# A fitted model's guesses (not first-principles results)

* Zn2Si2AsP3 (#5), carbon-on-arsenic substitution, at the defect's most favorable μ limit: ML-r2SCAN with HSE06 band edges (remark: further charges may be stable) formation energy with Fermi level in mid gap 1.6 eV
* barium gallium aluminum telluride (BaGaAlTe4) (#125), silicon-on-gallium substitution, at the defect's most favorable μ limit: ML-r2SCAN+rVV10 with HSE06 band edges (remark: further charges may be stable) formation energy with Fermi level in mid gap 0.1 eV
* copper indium diselenide (#122), magnesium in an interstitial position: an ML model of the study of a defect (r2SCAN, against HSE06's band edges) (remark: further charges may be stable) defect's formation energy in mid-gap, under the growth that favours it 1.7 eV
* beryllium gallium tin arsenide (BeGa2SnAs4) (#121), hydrogen in an interstitial position: an ML model of the study of a defect (r2SCAN+rVV10, against HSE06's band edges) (remark: further charges may be stable) defect's formation energy in mid-gap, under the growth that favours it 2.0 eV
* beryllium silicon nitride (#29), beryllium antisite on the nitrogen site, at the defect's most favorable μ limit: ML-r2SCAN with HSE06 band edges (remark: further charges may be stable) formation energy with Fermi level in mid gap 4.9 eV
* cadmium metavanadate (#12), polonium-on-oxygen substitution, at the defect's most favorable μ limit: ML-r2SCAN with HSE06 band edges (remark: further charges may be stable) formation energy with Fermi level in mid gap 2.5 eV
* magnesium tin tantalum oxide (Mg2SnTa2O8) (#15), iron-on-tin substitution, at the defect's most favorable μ limit: ML-r2SCAN with HSE06 band edges (remark: further charges may be stable) formation energy with Fermi level in mid gap 1.0 eV
* TaON (P21/c), Zr on Ta's site, in the growth that favours it most: ML-r2SCAN with HSE06 band edges (remark: further charges may be stable) formation energy with Fermi level in mid gap 1.5 eV
* thallium indium disulfide (#122), sulfur interstitial, at the defect's most favorable μ limit: ML-r2SCAN+rVV10 with HSE06 band edges (remark: further charges may be stable) formation energy with Fermi level in mid gap 0.9 eV
* lanthanum oxybromide (#129), fluorine-on-oxygen substitution, at the defect's most favorable μ limit: ML-r2SCAN with HSE06 band edges (remark: further charges may be stable) formation energy with Fermi level in mid gap -1.7 eV
* silver copper sulfide (#62), samarium-on-silver substitution, at the defect's most favorable μ limit: ML-r2SCAN with HSE06 band edges (remark: further charges may be stable) formation energy with Fermi level in mid gap 3.1 eV
* barium strontium titanium oxide (Ba7SrTi8O24) (#107), manganese-on-titanium substitution: an ML model of the study of a defect (r2SCAN, against HSE06's band edges) (remark: further charges may be stable) defect's formation energy in mid-gap, under the growth that favours it 0.1 eV